{"formula": "Dy3Lu2Te7", "sg": "C2/m", "xc": "ML-HSE06", "remark": "4f levels left out", "predicted band gap [eV]": 0.00}
{"formula": "Al3Pt12Sb", "sg": "P4/mmm", "xc": "ML-r2SCAN", "r2SCAN plasma frequency [eV]": 2.54}
{"formula": "C19H14O2S3", "sg": "P-1", "xc": "ML-r2SCAN+rVV10", "m_h* [m0]": 6.8}
{"formula": "gallium tin sulfide (Ga2SnS3)", "sg": "C2/m", "case": "(20-1) slab", "xc": "ML-r2SCAN+rVV10", "surface energy per unit area [J m-2]": 0.20}